# Properties predicted by machine learning for materials that may not exist

ML-r2SCAN run on La6Zn5Pd (No. 65) finished: interconnect figure of merit ρλ = 18 ×10⁻¹⁶ Ω m²
ML-r2SCAN run on La2Al3PtSb4 (No. 115) finished: interconnect figure of merit ρλ = 25 ×10⁻¹⁶ Ω m²
ML-r2SCAN run on La2Au (No. 63) finished: interconnect figure of merit ρλ = 15 ×10⁻¹⁶ Ω m²
ML-r2SCAN run on Mg2Rh3Sb (No. 154) finished: interconnect figure of merit ρλ = 21 ×10⁻¹⁶ Ω m²
ML-r2SCAN run on CaAg2Sn2 (No. 139) finished: interconnect figure of merit ρλ = 15 ×10⁻¹⁶ Ω m²
ML-r2SCAN run on La2Pd6Ag (Fm-3m) finished: interconnect figure of merit ρλ = 25 ×10⁻¹⁶ Ω m²
ML-r2SCAN run on NdAgAl (P-62m) finished: interconnect figure of merit ρλ = 21 ×10⁻¹⁶ Ω m²
ML-r2SCAN run on Y20Ag3Ge (No. 164) finished: interconnect figure of merit ρλ = 48 ×10⁻¹⁶ Ω m²
ML-r2SCAN run on Nb2Ba3Rh (P63/mmc) finished: interconnect figure of merit ρλ = 30 ×10⁻¹⁶ Ω m²
ML-r2SCAN run on Mn2Ir (No. 63) finished: interconnect figure of merit ρλ = 18 ×10⁻¹⁶ Ω m²
ML-r2SCAN run on Sc3PdN (Cmcm) finished: interconnect figure of merit ρλ = 21 ×10⁻¹⁶ Ω m²
ML-r2SCAN run on Hf8RhCu3 (No. 123) finished: interconnect figure of merit ρλ = 19 ×10⁻¹⁶ Ω m²
ML-r2SCAN run on SrMgP2 (Pnma) finished: interconnect figure of merit ρλ = 343 ×10⁻¹⁶ Ω m²
ML-r2SCAN run on Ba4La2Fe9NiPd3 (C2/m) finished: interconnect figure of merit ρλ = 39 ×10⁻¹⁶ Ω m²
ML-r2SCAN run on HgPd2Te3 (P-3m1) finished: interconnect figure of merit ρλ = 30 ×10⁻¹⁶ Ω m²
ML-r2SCAN run on Ba2InCuGe2 (P-6m2) finished: interconnect figure of merit ρλ = 56 ×10⁻¹⁶ Ω m²
ML-r2SCAN run on La3Y4ScSi4S4 (Cm) finished: interconnect figure of merit ρλ = 52 ×10⁻¹⁶ Ω m²
ML-r2SCAN run on Y3Ni2Zn9 (No. 2) finished: interconnect figure of merit ρλ = 17 ×10⁻¹⁶ Ω m²
ML-r²SCAN+rVV10 run on Cs3Sc2ThTe6 (No. 12) finished: interconnect figure of merit ρλ = 48 ×10⁻¹⁶ Ω m²
ML-r2SCAN run on Ba2MgGa7 (No. 71) finished: interconnect figure of merit ρλ = 26 ×10⁻¹⁶ Ω m²
ML-r2SCAN run on LaTiZn4Ni2Pt3Rh (No. 123) finished: interconnect figure of merit ρλ = 19 ×10⁻¹⁶ Ω m²
ML-r2SCAN run on Mg2Mn4InNiP3 (No. 1) finished: interconnect figure of merit ρλ = 58 ×10⁻¹⁶ Ω m²
ML-r2SCAN run on Lu10Sn3Sb3 (No. 189) finished: interconnect figure of merit ρλ = 31 ×10⁻¹⁶ Ω m²
ML-r2SCAN run on La3Sc7Be7Co14CuRu9 (No. 166) finished: interconnect figure of merit ρλ = 22 ×10⁻¹⁶ Ω m²
ML-r2SCAN run on Ca2Pr15Zn2 (No. 166) finished: interconnect figure of merit ρλ = 38 ×10⁻¹⁶ Ω m²
ML-r2SCAN run on RhPd2Cu5 (I4/mmm) finished: interconnect figure of merit ρλ = 11 ×10⁻¹⁶ Ω m²
ML-r²SCAN+rVV10 run on Al3Se4 (P-43m) finished: interconnect figure of merit ρλ = 25 ×10⁻¹⁶ Ω m²
ML-r2SCAN run on SrCu5N3 (No. 139) finished: interconnect figure of merit ρλ = 26 ×10⁻¹⁶ Ω m²
ML-r2SCAN run on SnZr5P6 (No. 12) finished: interconnect figure of merit ρλ = 18 ×10⁻¹⁶ Ω m²
ML-r2SCAN run on Zr4ON (No. 162) finished: interconnect figure of merit ρλ = 17 ×10⁻¹⁶ Ω m²
ML-r2SCAN run on Y2VCu12Mo (No. 216) finished: interconnect figure of merit ρλ = 24 ×10⁻¹⁶ Ω m²
ML-r²SCAN+rVV10 run on La5S8 (No. 82) finished: interconnect figure of merit ρλ = 56 ×10⁻¹⁶ Ω m²